Calculated results with some random noise added

Formula  System  Functional  Remark  Result
bixbyite Sc2O3  mobile interstitial As in the +5 charge state  approximate HSE06  r2SCAN's barrier changed by -0.57 eV from the smaller supercell to the larger, so it may not be converged in the cell's size  activation energy for migration (in all three dimensions) 1.49 eV
α-Al2O3  Ca_Al-Cu_i pair  approximate HSE06  -  binding energy in the neutral charge state 7.08 eV
Hf0.5Zr0.5O2 in hafnia's polar orthorhombic form, with Hf and Zr in alternate (001) planes  Ta_Hf substitutional defect and an empty Zr lattice site on neighbouring sites  approximate HSE06  the host may rearrange around Ta_Hf–v_Zr(0); Ta_Hf–v_Zr can rearrange into a lower defect  ε(0/-1) referenced to the valence band edge 1.44 eV
bixbyite Y2O3  complex of substitutional Ge on the Y sublattice and N at an O site  approximate HSE06  -  position of the +3/+1 level above the VBM 2.06 eV